According to ML-DFT-r2SCAN, orthorhombic La3MgPt2AuSn2 in Amm2 has a bare intraband plasma frequency ħω_p of 2.83 eV.
According to ML-DFT-r2SCAN, monoclinic Ca30Ni3Ag25Te2 in C2/m has a bare intraband plasma frequency ħω_p of 2.91 eV.
According to ML-DFT-r2SCAN, Co3C4Ga2 in C2/m has a bare intraband plasma frequency ħω_p of 2.52 eV.
At the ML-DFT-r2SCAN level, tetragonal ScNbCo2 in P4/mmm shows a bare intraband plasma frequency ħω_p of 3.62 eV.
According to ML-DFT-r2SCAN, monoclinic Pt9CuMg2 in C2/m has a bare intraband plasma frequency ħω_p of 4.52 eV.
According to ML-r2SCAN+rVV10, rhombohedral Y3Sc3Pt2Se4 in R-3m has a bare intraband plasma frequency ħω_p of 2.40 eV.
According to ML-DFT-r2SCAN, tetragonal Sc4Rh3Ga in P4/mmm has a bare intraband plasma frequency ħω_p of 4.43 eV.
At the ML-DFT-r2SCAN level, BaMgPt2Al in I-4m2 shows a bare intraband plasma frequency ħω_p of 4.70 eV.
According to ML-DFT-r2SCAN, rhombohedral LaCo2Sc in R-3m has a bare intraband plasma frequency ħω_p of 2.50 eV.
At the ML-DFT-r2SCAN level, tetragonal GdNi2B2S in I4/mmm shows a bare intraband plasma frequency ħω_p of 3.93 eV.
According to ML-DFT-r2SCAN, tetragonal DySrPdAg in P-4m2 has a bare intraband plasma frequency ħω_p of 4.87 eV.
According to ML-DFT-r2SCAN, tetragonal SrAuGa2Zn in I-4m2 has a bare intraband plasma frequency ħω_p of 5.94 eV.
At the ML-DFT-r2SCAN level, Ba2Mg3InGe4 in P-4m2 shows a bare intraband plasma frequency ħω_p of 4.26 eV.
At the ML-DFT-r2SCAN level, orthorhombic La3AlTa4 in Pmmm shows a bare intraband plasma frequency ħω_p of 3.58 eV.
According to ML-DFT-r2SCAN, TaNiV2 in P-421m has a bare intraband plasma frequency ħω_p of 2.46 eV.
According to ML-DFT-r2SCAN, tetragonal BaZr9In6Ga6W12 in P4/nmm has a bare intraband plasma frequency ħω_p of 2.96 eV.
According to ML-DFT-r2SCAN, trigonal AlInGa4Sn2Au2 in P312 has a bare intraband plasma frequency ħω_p of 6.00 eV.
At the ML-DFT-r2SCAN level, Sc6MnSn in P4/mmm shows a bare intraband plasma frequency ħω_p of 2.16 eV.
According to ML-DFT-r2SCAN, tetragonal ScAu2ZnGa in I-4m2 has a bare intraband plasma frequency ħω_p of 5.64 eV.
At the ML-DFT-r2SCAN level, trigonal Ti3Fe8Al in P3m1 shows a bare intraband plasma frequency ħω_p of 2.65 eV.
At the ML-DFT-r2SCAN level, orthorhombic Mg2Sb8Sn in Immm shows a bare intraband plasma frequency ħω_p of 4.10 eV.
According to ML-DFT-r2SCAN, tetragonal W2GeSi3 in P4mm has a bare intraband plasma frequency ħω_p of 2.72 eV.
At the ML-DFT-r2SCAN level, Ca2Ni4Sb8As4Rh3F9 in P-4m2 shows a bare intraband plasma frequency ħω_p of 2.54 eV.
At the ML-DFT-r2SCAN level, tetragonal ScPt9Pb2 in P4/mmm shows a bare intraband plasma frequency ħω_p of 2.56 eV.
According to ML-DFT-r2SCAN, tetragonal MgFe3Cu2Al4 in P4/mmm has a bare intraband plasma frequency ħω_p of 3.59 eV.
According to ML-DFT-r2SCAN, tetragonal HfRh5Si in P4/mmm has a bare intraband plasma frequency ħω_p of 4.96 eV.
At the ML-r2SCAN+rVV10 level, hexagonal RbMo3Sb3 in P63/m shows a bare intraband plasma frequency ħω_p of 1.75 eV.
At the ML-DFT-r2SCAN level, MgPdCuZn in P3m1 shows a bare intraband plasma frequency ħω_p of 7.78 eV.
According to ML-DFT-r2SCAN, tetragonal ScMgCu4Ge2 in P4/mmm has a bare intraband plasma frequency ħω_p of 4.98 eV.
According to ML-DFT-r2SCAN, tetragonal Sc2Ge in I4/mmm has a bare intraband plasma frequency ħω_p of 2.34 eV.
At the ML-DFT-r2SCAN level, cubic BaCa4La4Cu4Ag3 in F-43m shows a bare intraband plasma frequency ħω_p of 2.77 eV.
According to ML-DFT-r2SCAN, YbMg13Hg8Pb3 in Cmmm has a bare intraband plasma frequency ħω_p of 4.39 eV.